Surrogate-model predictions for real and hypothetical materials (not calculations).

When a (0001) slab of Pd$_{2}$AgCu (space group R3m) is calculated with ML-r²SCAN, the *OH adsorption energy ΔE from r2SCAN is 0.57 eV.